Neural-network predictions for possibly hypothetical materials (not calculations)

TlAgPuS₃ in Cmcm, no. 63, Pa_Tl center by ML-r2SCAN+rVV10 with HSE06 band edges (remark: further charges may be stable) -> transition level above valence band (+1/0) 1.07 eV
La₃AlO₆ in Cmc2₁, no. 36, F_O center by ML-HSE06 (remark: further charges may be stable) -> transition level above valence band (+1/0) 5.21 eV
Hf3MoN6 in P-62m, Hf on N's site by ML-r2SCAN with HSE06 band edges (remark: further charges may be stable) -> transition level above valence band (+1/0) 1.59 eV
CaCuSF in P4/nmm, no. 129, Mg_Cu center by ML-r2SCAN with HSE06 band edges (remark: further charges may be stable) -> transition level above valence band (+1/0) 2.70 eV
Sm3AsP2O12 in P2/c, O vacancy by ML-r2SCAN with HSE06 band edges (remark: further charges may be stable; 4f levels left out) -> transition level above valence band (+1/0) 2.27 eV
clinosafflorite (cobalt diarsenide), Se_As center by ML-r2SCAN with HSE06 band edges (remark: further charges may be stable) -> transition level above valence band (+1/0) 0.40 eV
WN₂ (tungsten dinitride) in Fd3̄m, no. 227, O_N center by ML-HSE06 (remark: further charges may be stable) -> transition level above valence band (+1/0) 1.39 eV
ordered In₁.₅Ga₀.₅O₃ in Ia3̄, no. 206, Cl_O center by ML-r2SCAN with HSE06 band edges (remark: further charges may be stable) -> transition level above valence band (+1/0) 2.72 eV
Ba₃SbN in P6₃/mmc, no. 194, Mg_Ba center by ML-HSE06 (remark: further charges may be stable) -> transition level above valence band (+1/0) 0.01 eV
Ag2SiSeS2 in Imm2, Ag on Si's site by ML-HSE06 (remark: further charges may be stable) -> transition level above valence band (+1/0) 0.04 eV
Mg3GaN3 in P63/m, Mg on Ga's site by ML-HSE06 (remark: further charges may be stable) -> transition level above valence band (+1/0) 0.08 eV
Se11S in P2, S on Se's site by ML-HSE06 (remark: further charges may be stable) -> transition level above valence band (+1/0) 0.06 eV
zircon (ZrSiO₄), Nb_Si center by ML-HSE06 (remark: further charges may be stable) -> transition level above valence band (+1/0) 4.33 eV
RuPSe in P2₁/c, no. 14, Br_Se center by ML-r2SCAN with HSE06 band edges (remark: further charges may be stable) -> transition level above valence band (+1/0) 0.43 eV
LaYCoAlO₆ in Pc, no. 7, V_O center by ML-DD-RSH-CAM (remark: further charges may be stable) -> transition level above valence band (+1/0) 3.75 eV
CdGaON in Pca21, Si on Ga's site by ML-r2SCAN with HSE06 band edges (remark: further charges may be stable) -> transition level above valence band (+1/0) 1.64 eV